Na$_{2}$GeAs$_{2}$ [Ibam], (130) facet, from the bulk band edges by ML-r2SCAN+rVV10 → ionization energy 3.47 eV
KNiVO$_{4}$ [R$\bar{3}$], neutral O vacancy (Vac$_{\mathrm{O}}$), under oxygen-rich conditions by ML-r2SCAN+U → formation energy 5.02 eV
GaAl$_{14}$Si [Amm2] by ML-DFT-r2SCAN → predicted band gap 0.00 eV
Al$_{12}$Cr$_{3}$Fe$_{3}$Cu [P$\bar{4}$m2] by ML-DFT (LDA) → shear modulus 89 GPa
Y$_{3}$WN$_{5}$ [P2$_{1}$/m], (010) facet by ML-DFT-r2SCAN → surface energy 1.33 J/m²
LaThN$_{2}$ [R$\bar{3}$m], (10$\bar{1}$7) facet by ML-r2SCAN+rVV10 → work function 2.38 eV
CaPt$_{2}$ [Fd$\bar{3}$m] by ML-DFT-r2SCAN → phonon-limited resistivity at 300 K 26.5 μΩ cm
Sc$_{4}$BAs$_{3}$O$_{15}$ [P$\bar{1}$] by ML-DFT-r2SCAN → hole mass 7.9 m_e
MgSnAsP [Cc] by ML-DFT-r2SCAN → electronic permittivity 8.9
C$_{3}$AlN [Pm$\bar{3}$m] by ML-DFT-r2SCAN → bulk modulus 196 GPa
La$_{6}$Y$_{5}$N$_{7}$F$_{8}$ [P3] by ML-r2SCAN+rVV10 → predicted band gap 0.00 eV
YF$_{3}$ [Pnma], (001) facet by ML-DFT-r2SCAN → surface energy 0.85 J/m²
ordered ScGa$_{0.8}$Al$_{0.2}$ [P4/mmm] by ML-DFT-r2SCAN → plasma energy in r2SCAN 3.44 eV
CsSbB$_{2}$O$_{6}$ [Cc] by ML-DFT-r2SCAN → static dielectric constant 7.4
Ta$_{2}$W$_{2}$B [Cmcm], (001) facet by ML-DFT-r2SCAN → surface energy 3.58 J/m²
LaZrAu$_{4}$ [P6/mmm] by ML-DFT-r2SCAN → bulk modulus 109 GPa
HgAl4P4S [R3m], Hg on Al's site by ML-r2SCAN+rVV10 with HSE06 band edges (remark: further charges may be stable) → transition level above valence band (0/-1) 0.41 eV
Si$_{2}$BAs [I$\bar{4}$2d], Li at an interstitial site (Li$_{\mathrm{i}}$) by an ML model of the study of a defect (r2SCAN, against HSE06's band edges) (remark: further charges may be stable) → defect's formation energy in mid-gap, under the growth that favours it 0.95 eV
amorphous Sb30S70 by ML-DFT-HSE06 (remark: a learned potential made the glass) → predicted gap without tail states 1.93 eV
a-SiO$_{2}$/a-HfO$_{2}$ (oxide layer: 50% Ho + 50% In) by ML-DFT-r2SCAN (remark: a learned potential made the glass; this method failed a lab check; the HfO2 is largely crystalline) → threshold shift -0.225 V
CaNb$_{4}$O$_{11}$ [P6$_{3}$22], (0001) facet by ML-RPBE → adsorption energy of OOH by RPBE 4.44 eV
ordered W$_{0.5}$Mo$_{0.5}$O$_{2}$ [Pnc2] by ML-r2SCAN+U → formation energy -2.04 eV per atom
Sc contact on ZnO (0001) by ML-DFT-r2SCAN → interface energy -7.10 J/m²
La [P6$_{3}$/mmc], As as a dilute alloying solute by ML-DFT-r2SCAN → heat of solution from its element -2.36 eV